Values estimated by a neural network for possibly hypothetical materials

[ML-r2SCAN meta-GGA] PuIr2Si2 [P4/nmm]: plasma energy = 2.41 eV
[ML-r2SCAN meta-GGA] AuZn2 [Pnma, no. 62]: plasma energy = 7.68 eV